Learned estimates of DFT results for known or invented materials (not calculations).

| Compound | Symmetry | System | Method | Remark | Result |
|---|---|---|---|---|---|
| La4Zr3O12 | P-1 | O migration by the vacancy mechanism, charge: -2, path: the easiest | ML-r2SCAN on a learned potential's paths | - | migration barrier 0.76 eV |
| WNi4/ZnO(000-1) metal-semiconductor junction | - | - | ML-r2SCAN meta-GGA | - | interface energy 2.05 J/m² |
| tetragonal LaTe2GeAs | #107 | - | ML-r2SCAN meta-GGA | - | formation energy -0.79 eV/atom |
| AgMg(110) on ZrSiO4(101) (zircon structure) | - | - | ML-r2SCAN+rVV10 | this method failed a lab check | work of separation 1.32 J/m² |
| amorphous Te-S-Sn (30 at.% S and 11 at.% Sn, balance Te) | - | - | ML-r2SCAN+rVV10 | a learned potential made the glass | formation energy 0.00 eV/atom |
| orthorhombic Al2Te2S | #44 | - | ML-r2SCAN+rVV10, quasi-harmonic to first order | - | mean linear thermal expansion at 300 K by r2SCAN 8.6 10⁻⁶/K |
| monoclinic Cr13H16O5 | #5 | - | ML-r2SCAN+rVV10 | - | electron effective mass 5.4 m_e |
| amorphous Al53Si37Ti10 oxide | - | - | an ML model of a learned potential | - | density 2.63 g/cm³ |